silver(111)/single-layer bismuth oxyiodide junction | ML-r²SCAN+rVV10 with HSE06 band edges (remark: this method failed a lab check) | n-type Schottky barrier height: -0.57 eV
ruthenium aluminide (110)/single-layer bismuth oxychloride junction | ML-r²SCAN+rVV10 with HSE06 band edges (remark: this method failed a lab check) | n-type Schottky barrier height: -0.26 eV
zinc(0001)/single-layer hafnium diselenide junction | ML-r²SCAN+rVV10 with HSE06 band edges (remark: this method failed a lab check) | n-type Schottky barrier height: 0.22 eV
palladium(111)/single-layer zirconium disulfide junction | ML-r²SCAN+rVV10 with HSE06 band edges (remark: this method failed a lab check) | n-type Schottky barrier height: 0.62 eV
silver(110)/single-layer bismuth selenide junction | ML-r²SCAN+rVV10 with HSE06 band edges (remark: this method failed a lab check) | n-type Schottky barrier height: -0.89 eV
monolayer SnSe on Cd(10-10) | ML-r²SCAN+rVV10 with HSE06 band edges (remark: this method failed a lab check) | n-type Schottky barrier height: 0.65 eV
Ta$_{2}$Se/single-layer tin monosulfide junction | ML-r²SCAN+rVV10 with HSE06 band edges (remark: this method failed a lab check) | n-type Schottky barrier height: 0.86 eV
hafnium ditelluride/single-layer tungsten disulfide junction | ML-r²SCAN+rVV10 with HSE06 band edges (remark: this method failed a lab check) | n-type Schottky barrier height: 1.06 eV